Output of a DFT surrogate for real and hypothetical materials (not calculations)

ML-r2SCAN gives Bi3Pb9Se12S4 (Pnma) (remark: without LO-TO splitting) an ω_max(Γ) of 263 cm-1.

ML-r²SCAN+U gives NiCo2(AsO4)2 (P-1, No. 2) (remark: without LO-TO splitting) an ω_max(Γ) of 866 cm-1.

ML-r2SCAN gives YAgOTe (P4/nmm) (remark: without LO-TO splitting) an ω_max(Γ) of 468 cm-1.

ML-r²SCAN+rVV10 gives BiScSe3 (I4mm, No. 107) (remark: without LO-TO splitting) an ω_max(Γ) of 254 cm-1.

ML-r2SCAN gives Y2Hf2O5S2 (I4/mmm, No. 139) (remark: without LO-TO splitting) an ω_max(Γ) of 873 cm-1.

ML-r2SCAN gives RbPrCdTe3 (Cmcm, No. 63) (remark: without LO-TO splitting) an ω_max(Γ) of 161 cm-1.

ML-r2SCAN predicts that BaCaTi2O6 (Fm-3m, No. 225) (remark: without LO-TO splitting) has an ω_max(Γ) of 780 cm-1.

ML-r2SCAN gives LaMg2ScO5 (P-1, No. 2) (remark: without LO-TO splitting) an ω_max(Γ) of 688 cm-1.

ML-r²SCAN+rVV10 gives MgZnSn2As4 (I-4, No. 82) (remark: without LO-TO splitting) an ω_max(Γ) of 303 cm-1.

ML-r²SCAN+U predicts that AsCrO4 (Cmcm, No. 63) (remark: without LO-TO splitting) has an ω_max(Γ) of 919 cm-1.

ML-r²SCAN+rVV10 predicts that La2AtBr5 (Pm, No. 6) (remark: without LO-TO splitting) has an ω_max(Γ) of 173 cm-1.

ML-r²SCAN+U+rVV10 gives CaFeSnF6 (P42nm) (remark: without LO-TO splitting) an ω_max(Γ) of 468 cm-1.